# ML estimates for known or invented materials

With ML-HSE06 + spin-orbit coupling, we obtain for the ZnSe/Al0.5Ga0.5As0.6875P0.3125 interface on Si(001) (remark: this method failed a lab check) a valence band offset (ZnSe relative to Al0.5Ga0.5As0.6875P0.3125) of -0.53 eV.

With ML-hybrid DFT (HSE06), we obtain for BiMnPaO6 (bismuth manganese protactinium oxide) (P312) an estimated band-gap energy of 2.53 eV.

With ML-r2SCAN+U, we obtain for the (132) surface of ZnCr2F12 (P-1) a surface energy σ of 0.17 J m⁻².

With ML-hybrid DFT (HSE06), we obtain for RbPSe2 (Cc) an ε_inf of 4.22.

Calculations on TaBiMoSO10 (P2_12_12_1) with ML-HSE06, on the structure from r2SCAN+U yield an ε_inf of 3.87.

With ML-r2SCAN+rVV10 with HSE06 band edges, we obtain for Fm-3m MnSe(100) on F-43m BN(110) a valence band offset (MnSe relative to BN) of 2.81 eV.

Calculations on Pt (111) deposited on C (111) (diamond structure) with ML-r2SCAN+rVV10 (remark: this method failed a lab check) yield an interface separation energy of 2.08 J m⁻².

Calculations on SiO2/HfO2 (amorphous, dipole layer: O oxide, cation dose: 10.9×10¹⁴/cm²) with ML-DFT (r2SCAN) (remark: a learned potential made the glass; this method failed a lab check; the HfO2 is largely crystalline) yield a ΔV_th of -0.616 V.

Calculations on P-3m1 Er2O2Se(0001) on P-3m1 La2O3(0001) with ML-r2SCAN+rVV10 (remark: this method failed a lab check) yield a work of separation per unit area of 2.15 J m⁻².

Calculations on Nb3PC (Cmcm) with ML-DFT (r2SCAN) (remark: without LO-TO splitting) yield a highest optical phonon frequency at Γ of 647 cm-1.

With ML-r2SCAN+rVV10, we obtain for Ag (001) deposited on ZnGa2O4 (001) (spinel structure) (remark: this method failed a lab check) an interface separation energy of 0.99 J m⁻².

Calculations on Sr4SnH12RuPt2 (P-1) with ML-hybrid DFT (HSE06) yield an estimated band-gap energy of 1.85 eV.

With ML-RPBE, we obtain for the (001) surface of SrThGeSi3 (Imm2) a RPBE ΔE_ads(*N) of -0.27 eV.

Calculations on K2LaPuS4 (potassium lanthanum plutonium sulfide) (P2/m) with ML-r2SCAN+rVV10 yield a conduction-band effective mass of 12.7 mₑ.

With ML-r2SCAN+U, we obtain for Ba2Ni3O8 (barium nickel oxide) (C2/m) a formation enthalpy of -1.53 eV/atom.

Calculations on the Zn0.25Cd0.75S0.8125Se0.1875/In0.5Al0.4375Ga0.0625As interface on GaSb(001) with ML-HSE06 + spin-orbit coupling (remark: this method failed a lab check) yield a conduction band offset (In0.5Al0.4375Ga0.0625As relative to Zn0.25Cd0.75S0.8125Se0.1875) of 0.14 eV.

Calculations on Sr migration by the vacancy mechanism in Sr3SO6 (P21/c) (charge: 2, path: the easiest) with ML-HSE06 on a learned potential's paths yield a migration energy ΔE_m of 1.21 eV.

Calculations on bilayer SiP with ML-r2SCAN+rVV10 (remark: this method failed a lab check) yield a separation energy per unit area of 0.255 J m⁻².

With ML-r2SCAN+U, we obtain for Ba2SnRuO6 (barium tin ruthenium oxide) (Pc) an incompressibility of 146 GPa.

With ML-r2SCAN+rVV10, we obtain for Cu3GeTe4 (101) (I-42m) a WF of 5.09 eV.

Calculations on a dilute Pd dopant in niobium metal (P6_3/mmc) with ML-DFT (r2SCAN) yield an E_sol relative to the pure solute element of -0.67 eV.

With ML-r2SCAN+rVV10, we obtain for the PtTe/single-layer GaS contact an unrelaxed W_sep of 0.26 J m⁻².

With ML-DFT (r2SCAN), we obtain for the Ba-Sr-Ca compound Ba3SrCa4 (Pmn2_1) a plasma frequency ω_p of 1.29 eV.

With ML-DFT (r2SCAN), we obtain for the Ba-Mg-Ir-In compound BaMg2IrIn (P4/mmm) an estimated band-gap energy of 0.00 eV.